Machine-learning estimates for known or invented materials

| compound | space group | system | method | remark | result |
|---|---|---|---|---|---|
| MgZn3S4 | I-42m | S_Zn | ML-r2SCAN with HSE06 band edges | further charges may be stable | (+/0) charge transition level above the VBM 0.79 eV |
| a-Al0.23B0.28C0.2H0.29 (density 1.753 g/cm³) | - | - | ML-r2SCAN+rVV10 | a learned potential made the glass | formation energy per atom (E_form) 0.03 eV/atom |
| La | P63/mmc | dilute Pd solute | ML-r²SCAN | - | solution enthalpy referenced to the pure solute element -0.85 eV |
| Sc2ZrO5 | Cmcm | - | ML-r²SCAN | - | static dielectric constant 14.1 |
| GeY3N4 | P-3m1 | - | ML-r²SCAN | - | elastic shear modulus 86 GPa |
| Fe2Se9 | C2/c | - | ML-r2SCAN+rVV10 | - | effective mass of holes 4.3 m_0 |
| TbCuAl2 | Cmcm | - | ML-r²SCAN | - | E_f -0.51 eV/atom |
| a-Ga0.14Te0.86 | - | - | ML-r2SCAN+D3 | a learned potential made the glass | formation energy per atom (ΔE_f) -0.01 eV/atom |
| Be(0001)/TiO2(101) (rutile type) interface | - | - | ML-r2SCAN+rVV10 with HSE06 band edges | - | n-type barrier height 0.42 eV |
| YZr2TiPd4 | P1 | - | ML-r²SCAN | - | elastic shear modulus 31.8 GPa |
| Cs2AgYBr4Cl2 (112) | I4/mmm | - | ML-r2SCAN+rVV10 | - | surface energy γ 0.29 J/m² |
| Mn2Pd3Pt4 | C2/m | - | ML-r²SCAN | - | bulk modulus 196 GPa |
| Gd2NpO6 (001) | P212121 | from the bulk band edges | ML-r²SCAN | - | ionization potential (IP) 6.28 eV |
| Rb8Co3O8 | I-4 | at 300 K | ML-r²SCAN | - | lattice thermal conductivity κ_l in the absence of isotopic disorder 0.71 W/m·K |
| KRbCa2Fe2F12 | C2/c | - | ML-HSE06 | - | predicted E_g 5.26 eV |
| Ba2MgPtAu (001) | P4/nmm | - | ML-r²SCAN | - | electron work function 2.15 eV |
| V2NbSi | P42/n | (120) surface | ML-PBEsol | - | surface energy γ 2.71 J/m² |
| Pr2C2H | C2/m | - | ML-r²SCAN | - | E_f -0.41 eV/atom |
| lanthanum monobromide (LaBr) | P63/mmc | (10-10) surface | ML-RPBE | - | oxygen adsorption energy calculated with the RPBE functional -2.51 eV |
| ScMo(AsO4)3 | R-3 | - | ML-r²SCAN | - | elastic shear modulus 33.0 GPa |
| Ti(0001)/1L α-In2Se3 (tetrahedral In down) | - | - | ML-r2SCAN+rVV10 with HSE06 band edges | this method failed a lab check | n-type barrier height 0.63 eV |
| interface of LaAlO3 with LaGaO3, coherently strained to (001)-oriented BiAl0.75Sc0.25O3 | - | - | an ML model of a dielectric-dependent hybrid + spin-orbit coupling | this method failed a lab check | valence band discontinuity ΔE_v (positive if higher in LaAlO3) 0.12 eV |
| WNi4 on ZnO(10-10) | - | - | ML-r2SCAN with HSE06 band edges | this method failed a lab check | n-type barrier height 0.05 eV |
| Co2AgAuZn2 | P-6m2 | - | ML-HSE06 | - | predicted E_g 0.00 eV |
| Zr2NiPdAg2Ga2 | P-4m2 | - | ML-r²SCAN | - | intraband plasma frequency 3.43 eV |
| Ni2Ge on AlN(0001) | - | - | ML-r2SCAN with HSE06 band edges | this method failed a lab check | n-type barrier height 2.49 eV |
| C2H4NaO6P | I41md | - | ML-r2SCAN+rVV10 | - | E_f -1.40 eV/atom |
| amorphous Al2O3 covered by AgIr | - | - | ML-r²SCAN | a learned potential made the glass; this method failed a lab check | gate electrode EWF 4.18 eV |
| a-Ge0.33As0.11Sb0.21Te0.35 | - | - | ML-r2SCAN+D3 | a learned potential made the glass | formation energy per atom (ΔE_f) 0.06 eV/atom |
| TiIr/α-Ga2O3(0001) | - | - | ML-r²SCAN | - | specific interfacial energy -1.71 J/m² |
| AgMg(110) on YF3(001) (β-YF3 structure) | - | - | ML-r2SCAN+rVV10 | this method failed a lab check | work of interfacial separation per unit area 0.86 J/m² |
| Ca2PO3 | P-3m1 | - | ML-r2SCAN, with HSE06's ε∞ | - | static dielectric constant 12.3 |